Surrogate-model predictions for real and hypothetical materials

ML-r2SCAN+rVV10 gives amorphous Sn44Si33Al16In7 oxide (remark: a learned potential made the glass) a Young's modulus of 100 GPa.
ML-PBE0 gives CaAcGaTiO6 (space group P21/m) a static dielectric constant of 40.
ML-DFT (r2SCAN) gives the strontium zirconium fluoride Sr3ZrF10 (space group Cmcm) a formation energy of -3.9 eV per atom.
an ML model of the study of adsorption in HSE06+D4 (starting from r2SCAN's structures) gives the (100) surface of Y4CoIr3Ge4 (space group P-4m2) an adsorption energy of CH3 by HSE06+D4 of -0.1 eV.